Estimated by a model fitted to DFT

| Compound | Functional | Remark | Work of separation per unit area [J m⁻²] |
|---|---|---|---|
| face-centered cubic Ag(111) on top of cubic CdS(100) | surrogate r2SCAN+rVV10 | this method failed a lab check: work of separation | 0.86 |
| P-6m2 WC(10-10) on Fm-3m LiBr(110) | surrogate r2SCAN+rVV10 | this method failed a lab check: work of separation | 0.35 |
| orthorhombic MoP2(111) on top of chalcopyrite AgGaTe2(101) | surrogate r2SCAN+rVV10 | this method failed a lab check: work of separation | 0.89 |
| α-Th(100) on top of hexagonal Pt2Si3(0001) | surrogate r2SCAN+rVV10 | - | 3.32 |
| tetragonal WB(001) on top of rutile RuO2(110) | surrogate r2SCAN+rVV10 | - | 2.6 |
| orthorhombic CaTi2O4(001) on top of α-Th(100) | surrogate r2SCAN+rVV10 | - | 1.75 |
| chalcopyrite AgInTe2(001) on top of rock-salt CdO(100) | surrogate r2SCAN+rVV10 | - | 0.35 |
| I4/m Ta4N5(001) on P42/mnm IrO2(110) | surrogate r2SCAN+rVV10 | - | 3.81 |